Rough figures, taken from calculations and perturbed at random.

For Fe_i diffusion in β-Si3N4 (P6_3/m, charge state 0, unpaired electrons: 2), the energy barrier for migration along [0 0 1] expected from approximate DFT-r2SCAN is 0.26 eV.
Applied to Pd migration by the interstitial mechanism in Sc2O3 (Ia-3, bixbyite, charge 0), approximate DFT-HSE06 gives the migration energy (Em) for three-dimensional transport as 0.82 eV.
The approximate DFT-HSE06 prediction for the migration energy (Em) for three-dimensional transport of diffusion of P-site As via P vacancies in GaP (charge state -1) is 2.28 eV.
Within approximate DFT-r2SCAN, the energy barrier for migration along [0 0 1] for As_i diffusion in β-Si3N4 (P6_3/m, charge state +1) comes to about 0.12 eV.
Checked the approximate DFT-r2SCAN migration energy (Em) for three-dimensional transport for Ta migration by the interstitial mechanism in BAs (F-43m, zinc-blende, charge 0, unpaired electrons: 1) and got about 3.05 eV.
The approximate DFT-r2SCAN number for the migration barrier within the (0 0 1) plane of As_i diffusion in ZnO (charge state +3) (remark: In r2SCAN a form with the displaced host atom further from the guest, or the host further rearranged, lies up to 0.4 eV below the lowest compact form) is about 1.1 eV.
Entry for B_i diffusion in rhombohedral LiTaO3 (R3c, charge state +3): approximate DFT-r2SCAN energy barrier for migration along [1 2 -1] = 0.89 eV.
According to approximate DFT-r2SCAN, the migration barrier within the (1 0 0) plane for Si_i diffusion in monoclinic ZrO2 (P2_1/c, charge state +4) equals 2.69 eV.
In this work, the migration barrier within the (0 0 1) plane for Si_i diffusion in GaN (charge state +2) (remark: In r2SCAN a form with the displaced host atom further from the guest, or the host further rearranged, lies up to 0.3 eV below the lowest compact form) at the approximate DFT-HSE06 level is 1.87 eV.
The value we adopt for the approximate DFT-HSE06 migration energy (Em) for three-dimensional transport of Cr migration by the interstitial mechanism in GaP (F-43m, zinc-blende, charge +1, unpaired electrons: 5) is about 0.89 eV.
For the migration barrier within the (0 0 1) plane of Pd_i diffusion in tetragonal SnO (P4/nmm, charge state 0), approximate DFT-r2SCAN yields 0.52 eV.
Our approximate DFT-HSE06 estimate of the energy barrier for migration along [0 0 1] for Ge_i diffusion in zircon-type ZrSiO4 (I4_1/amd, charge state +4) (remark: r2SCAN's barrier changed by +0.51 eV from the smaller supercell to the larger, so it may not be converged in the cell's size) is about 1.70 eV.
[approximate DFT-HSE06] The migration energy (Em) for three-dimensional transport for diffusion of O-site S via O vacancies in garnet Y3Al5O12 (Ia-3d, charge state +2) is 2.5 eV.
Using approximate DFT-r2SCAN, we find that the migration energy (Em) for three-dimensional transport for diffusion of Ir-site Ru via Ir vacancies in Ir is 2.6 eV.
Within approximate DFT-r2SCAN, the energy barrier for migration along [0 0 1] for In_i diffusion in zircon-type ZrSiO4 (I4_1/amd, charge state +3) comes to about 0.7 eV.
The approximate DFT-r2SCAN functional places the migration energy (Em) for three-dimensional transport for Hf_i diffusion in zincblende BAs (F-43m, charge state 0) at about 1.94 eV.
At the approximate DFT-HSE06 level, the migration barrier within the (0 0 1) plane for S_i diffusion in hexagonal BN (P6_3/mmc, charge state 0) is about 0.11 eV.
